Estimates from a network trained on simulations for known or invented materials (not calculations)

Calculations on TiFe3W4S11 (Amm2) with ML-r2SCAN meta-GGA yield a C12 of 34 GPa.
Calculations on KPO3 (R-3) with ML-DD-r²SCANH with spin-orbit coupling yield a DD-r2SCANH minimum direct gap minus fundamental gap of 0.097 eV.
With ML-r2SCAN meta-GGA, we obtain for Ca4EuCr2Cd (C2/m) a spontaneous magnetization of 0.034 T.
With ML-r2SCAN meta-GGA, we obtain for Sr₂Mn₂Se₃S (P1̄, #2) (at T = 300 K) a thermal diffusivity α (lattice only) of 0.87 mm²/s.
With ML-r2SCAN meta-GGA, we obtain for ThFeAl4 (R-3m) an energy of the lowest-lying plasmon of 15.3 eV.
With ML-r²SCAN+rVV10 shifted to the HSE06 gap, we obtain for Mg₃Tl₄Sb₄PbCl₁₈F₆ (P1, #1) an optical absorption coefficient for vertical transitions at a wavelength of 589 nm of 0.0 per μm.
Calculations on Mn₁₃O₇ (P1̄, #2) with ML-r²SCAN+U yield an energy by which FM order is favored over the best competing order of -144 meV per magnetic atom.
With ML-r2SCAN meta-GGA, we obtain for CeHf2TiC3 (R-3m) a net spin moment of 0.001 μB per atom.
With ML-r2SCAN meta-GGA, we obtain for Nb₂Ni₃Ga (P6₃/mmc, #194) a real part of the dielectric function at 633 nm of -2.5.
With ML-r2SCAN meta-GGA, we obtain for glassy Fe₀.₅₆Si₀.₁₇B₀.₂₇ (remark: a learned potential made the glass) a mean bond length ⟨d⟩ of 2.403 angstrom.
With ML-HSE06 + spin-orbit coupling, we obtain for the interface of Si₀.₅₉₃₇₅Ge₀.₄₀₆₂₅ with Si₀.₄₆₈₇₅Ge₀.₅₃₁₂₅ (substrate: Ge(110)) a predicted energy gap of the first layer of 0.86 eV.
Calculations on WCu₆₃ (Fm3̄m, #225) with ML-r2SCAN meta-GGA yield an imaginary part of the interband dielectric function at 1 eV of 35.7.
Calculations on Sc₅Co₄Ag (P4/mmm, #123) with ML-r2SCAN meta-GGA yield a volume dependence of the magnetic moment, ∂ln m/∂ln V of 1.91.
With ML-r2SCAN meta-GGA, we obtain for Sc₃V₆C₈ (R3̄c, #167) a vl of 9.44 km/s.
Calculations on K₂CaMgB₂O₆ (P2₁3, #198) (at T = 300 K) with ML-r2SCAN meta-GGA yield a lattice thermal conductivity κL for 100 nm grains of 1.36 W/mK.
Calculations on Cs6SbTe5O11F7 (P-1) with ML-r²SCAN+rVV10 shifted to the HSE06 gap yield a n at 589 nm of 1.79.
With ML-r2SCAN meta-GGA, we obtain for Nd₂NbVO₈ (Pnma, #62) a wavenumber of the most intense infrared band of 684 cm-1.
With ML-r2SCAN meta-GGA, we obtain for RhGaGe₂ (Cmcm, #63) an ε2 at 633 nm of 28.3.
Calculations on Ra₂ThAu₆ (P6/mmm, #191) with ML-r2SCAN meta-GGA yield an imaginary part of the interband dielectric function at 0.75 eV of 27.9.
Calculations on Zn₃AuO (Pm3̄m, #221) with ML-r2SCAN meta-GGA yield a Debye temp. of 244 K.
Calculations on CaMgAu₂ (P4/mmm, #123) with ML-r2SCAN meta-GGA yield a reflectivity for light of wavelength 633 nm of 75.0 %.
Calculations on CrPO₄ (Pnma, #62) with ML-r²SCAN+U yield a Debye characteristic temperature from the first moment of the phonon spectrum of 1006 K.
With ML-r2SCAN meta-GGA, we obtain for Zr₆RuGe (P4/mmm, #123) an energy of the lowest-lying plasmon of 16.6 eV.
With ML-r²SCANh, of the electrons alone, at long wavelengths, we obtain for Bi₂Sn₂O₇ (P4₁2₁2, #92) an optical anisotropy Δn of 0.014.